Q: What does ML-r2SCAN+rVV10 with HSE06 band edges give for monolayer InSe on Ni(100) (remark: this method failed a lab check)?
A: The n-type Schottky barrier is 0.58 eV.

Q: What does ML-r2SCAN+rVV10 give for the (1 1 0) surface of Hg1 K2 Se1 (Fm-3m)?
A: The surface energy γ is 0.35 J/m².

Task: estimate the ML-G0W0 with spin-orbit coupling result for Br5 Cs2 Nb1 Se1 (I4mm).
Answer: predicted VBM–CBM gap 2.89 eV

Q: What does ML-r2SCAN+rVV10 with HSE06 band edges give for the Bi (0001)/ML MoS2 junction (remark: this method failed a lab check)?
A: The n-type Schottky barrier is 0.18 eV.